| Compound | Symmetry | Case | Functional | Remark | Result |
|---|---|---|---|---|---|
| Ba12PdAu6 | R-3, No. 148 | neutral Va_Pd, Pd-rich conditions | ML-r2SCAN | - | E_form 1.34 eV |
| TlSc5O8 | C2/m, No. 12 | Va_O | ML-DD-RSH-CAM | further charges may be stable | donor level (+1/0) above Ev 3.72 eV |
| Ba3SrCd2As2P2 | Cmc21, No. 36 | - | ML-r2SCAN+rVV10 | - | formation enthalpy -1.14 eV per atom |
| ordered AlP0.125As0.875 | F-43m, No. 216 | diffusion of interstitial Al, path: the easiest | ML-r2SCAN+rVV10 on a learned potential's paths | - | migration energy ΔEm 1.27 eV |